# Neural-network predictions (not first-principles results)

With ML-r2SCAN meta-GGA, we obtain for Ti4ZnO9 (space group No. 59) a volume of 11.5 Å³ per atom.

Calculations on ordered Hf1.8Zr1.2Mo5 (space group No. 10) with ML-r2SCAN meta-GGA yield a formation energy with spin-orbit coupling of -0.12 eV/atom.

With ML-r2SCAN meta-GGA, we obtain for Ga4Cr2Sr (space group No. 12) a resistivity times mean free path along worst axis of 95 ×10⁻¹⁶ Ω m².

With ML-r²SCAN+rVV10, we obtain for ZnCa2P2 (space group No. 36) a distance to the next valence band of 0.047 eV.

With ML-r2SCAN meta-GGA, we obtain for Au6Ru7 (space group No. 55) a size of the spin polarisation at Fermi level of 1.2 %.

With ML-HSE06 hybrid DFT, we obtain for Tl2SeO2F2 (space group No. 13) a predicted least direct gap with spin-orbit coupling of 4.29 eV.

With ML-r2SCAN meta-GGA, we obtain for ZrAlRh2W2 (space group P-1) an interband ε2 (1.5 eV) of 31.8.

With ML-r2SCAN meta-GGA, we obtain for Ni3CoSr2Se4 (space group No. 115) a sunlight absorbed by an opaque piece of 58.3 %.

Calculations on Hf4Si2Ni3Ge3W4 (space group C2/m) with ML-r2SCAN meta-GGA yield a spin polarisation of current of 2 %.

Calculations on GaPt6La2P (space group No. 12) with ML-r2SCAN meta-GGA yield a Poisson ratio of 0.364.

With ML-r²SCAN+rVV10 with HSE06 band edges, we obtain for Nb-site Cr in VNbCu6Te8 (space group No. 111) (remark: further charges may be stable) a transition level below conduction band (0/-1) of 0.70 eV.

Calculations on CsAg3Ge2Br5F7 (space group Pc) with ML-r²SCAN+rVV10 yield an electron mass (along c) of 0.46 m_e.

Calculations on ordered Mg0.25Zn1.75Al (space group No. 164) with ML-r2SCAN meta-GGA yield a transverse sound speed of 2.24 km/s.

Calculations on Cs2Y2Se3S (space group P3m1) with ML-r²SCAN+rVV10 shifted to the HSE06 gap yield a birefringence at long wavelengths of 0.059.

Calculations on InSi2 (space group No. 63) with ML-r2SCAN meta-GGA yield a density of 4.12 g/cm³.

With ML-r2SCAN meta-GGA, we obtain for Cd2Ti4Sc2Hf4N9 (space group No. 65) an elastic constant (C11) of 421 GPa.